Approximate values from a learned model.

We ran ML-r²SCAN on hexagonal Y3NiGaSe7 (P63, hexagonal) and found that its electron effective mass is 5.0 m0.

When the (2 1 -1) surface plane of monoclinic SrCaBN2Cl (P21/m, monoclinic) is calculated with ML-r²SCAN, the valence band maximum below the vacuum level is 4.04 eV.

We ran ML-r2SCAN+rVV10 on amorphous Te77Zr14Cu9 oxynitride with 6% N (remark: a learned potential made the glass) and found that its per-atom formation energy is -1.42 eV atom⁻¹.

When hexagonal MoRe6Os (P-6m2, hexagonal) is calculated with ML-r²SCAN, the elastic shear modulus is 191 GPa.

When a neutral Li vacancy in KLi2BO3 (Pmmn) (Li-rich) is calculated with ML-r²SCAN, the energy of formation is 4.88 eV.

When tetragonal Zn5OS4 (I-4, tetragonal) is calculated with ML-r²SCAN, the high-frequency dielectric constant is 5.38.

When monoclinic ThGeTe7Pb15 (C2, monoclinic) is calculated with ML-r2SCAN+rVV10, the compression modulus is 36.1 GPa.

We ran an ML model of the study of a defect (r2SCAN, against HSE06's band edges) on the As interstitial (As_i) in monoclinic Bi2Si2O7 (C2/m, monoclinic) (remark: further charges may be stable) and found that its ΔE_f of the defect at midgap under optimal growth conditions for its formation is 2.08 eV.

When the (1 1 0) surface plane of monoclinic Cs2HfW3O12 (C2, monoclinic) (from the bulk band edges) is calculated with ML-HSE, the valence band maximum below the vacuum level is 7.63 eV.

We ran ML-r²SCAN on orthorhombic YVSnS3 (Cmcm, orthorhombic) and found that its estimated energy gap is 0.00 eV.

When triclinic CsGeTe3 (P-1, triclinic) is calculated with ML-r2SCAN+rVV10, the mean κ_lat at 300 K with no phonon–isotope scattering (r2SCAN phonon BTE) is 0.35 W/mK.

When amorphous AlMgOx (Al:Mg = 84:16) is calculated with ML-r2SCAN+rVV10 (remark: a learned potential made the glass), the Young's modulus E is 150 GPa.